Provenance: each value below was estimated by a machine-learned model emulating the named method, and none was calculated or measured. Some random noise has been added.

For reference, the estimated r2SCAN+rVV10 relaxed interfacial work of separation for the Ca(001)/B-terminated ZrB<sub>2</sub>(0001) junction incorporating 9.6 atoms/nm² of F (remark: this method has passed no lab check, and failed one on pairs that react) is 3.8 J/m2.
Property: binding energy for neutral pair from neutral constituents (positive if bound); system: a Sb–vacancy defect pair (Sb$_{W}$–V$_{S}$) in 2H-tungsten disulfide; estimated hybrid DFT (HSE06) value: about 1.65 eV.
Estimated hybrid DFT (HSE06) predicts the interstitial detachment energy (cost of moving the added interstitial far from the cluster, all species neutral) for an extra Mo atom between lattice sites added to a monovacancy with two P substituted in its first shell in diamond cubic Si (#227) to be 2.9 eV.
The estimated hybrid DFT (HSE06) trapping energy (energy released when the neutral cluster binds one more neutral interstitial) for the complex formed when the Pt interstitial joins a vacant site bordered by two Si in substitutional positions in diamond-cubic Ge (Fd-3m) is about 4.6 eV.
If you need the binding energy (positive if they attract) (between neutral defects) for the Cr_Si–Re_Si center in zinc-blende SiGe (chemically ordered alloy), estimated hybrid DFT (HSE06) gives 0.5 eV.
According to estimated DFT (r2SCAN), the work of separation for the Cu(001)/MgF<sub>2</sub>(110) interface after the addition of 5.1e14 atoms/cm² of N (remark: not checked against measurements) equals about 0.1 J/m2.
Evaluating the relaxed adhesion energy (work per area to split the interface, minimized over which surface keeps the impurity) for the NiAl(110)-on-B-terminated ZrB<sub>2</sub>(0001) interface carrying 11.5 atoms/nm² of B (remark: this method has passed no lab check, and failed one on pairs that react) with estimated r2SCAN+rVV10 gives 3.2 J/m2.
For a pair made of a niobium interstitial defect and strontium replacing yttrium in cubic yttria (Ia-3), we find the estimated hybrid DFT (HSE06) pairing energy for neutral defects (> 0 is attractive) to be 4.7 eV.
